compound  system  theory  remark  result
pucherite (BiVO4)  Ni(V) defect, in the growth that favours it most  ML-r2SCAN with HSE06 band edges  further charges may be stable  formation energy with the Fermi level at midgap 2.12 eV
R-3m Bi2Se3(0001) on Pm-3m Ca3BiN(110)  -  ML-r2SCAN+rVV10  this method failed a lab check  work of separation per unit area 0.77 J m-2
TaPd3 in contact with BAs(001)  -  ML-r2SCAN with HSE06 band edges  this method failed a lab check  E_c − E_F at the interface 1.37 eV
ZrO2–La2O3–HfO2–Al2O3 glass (78.4 mol% ZrO2, 10.2 mol% La2O3, 8 mol% HfO2, 3.4 mol% Al2O3)  -  ML-r2SCAN+rVV10  a learned potential made the glass  ρ 5.82 g/cm³